Calculated results with some random noise added

Calculations on Ca on Al's site next to interstitial Cu in α-Al2O3 with approximate HSE06 yield a binding energy of the complex formed via Ca_Al(-1) + Cu_i(+1) → Ca_Al–Cu_i(0) of 0.32 eV.